Approximate values from a learned model for materials that may not exist (not first-principles results)

amorphous Si85Al12B3 oxide by ML-r²SCAN+rVV10 (remark: a learned potential made the glass) -> ρ 2.25 g/cm³
Te$_{0.73}$In$_{0.15}$Ga$_{0.12}$ glass by ML-r²SCAN+rVV10 (remark: a learned potential made the glass) -> ρ 5.62 g/cm³
non-crystalline Ca$_{0.68}$B$_{0.22}$Si$_{0.1}$ by ML-DFT (r2SCAN) (remark: a learned potential made the glass) -> ρ 2.05 g/cm³
amorphous Zr87Co13 oxynitride with 20% N by ML-r²SCAN+rVV10 (remark: a learned potential made the glass) -> ρ 5.59 g/cm³
amorphous Si54Co31S15 oxide by ML-r²SCAN+rVV10 (remark: a learned potential made the glass) -> ρ 2.90 g/cm³
Te$_{0.51}$La$_{0.49}$ glass by ML-r²SCAN+rVV10 (remark: a learned potential made the glass) -> ρ 5.96 g/cm³
amorphous Co36Nb40Ta14W10 by ML-DFT (r2SCAN) (remark: a learned potential made the glass) -> ρ 11.14 g/cm³
amorphous Fe78P10B12 by ML-DFT (r2SCAN) (remark: a learned potential made the glass) -> ρ 7.19 g/cm³